Machine-learning estimates, not calculations

ML-HSE06 gives Al on Si's site next to Li on Si's site in α-quartz SiO2 in P3221 (remark: shallow levels aren't counted) a (+/2+) CTL below the CBM of 7.77 eV.